Estimated by a model fitted to DFT

P63/m Nb3S4(11-20) on Fd-3m C(111) by ML-estimated r²SCAN+rVV10 (remark: this method failed a lab check: work of separation) -> work of separation (WoS) 2.38 J m⁻²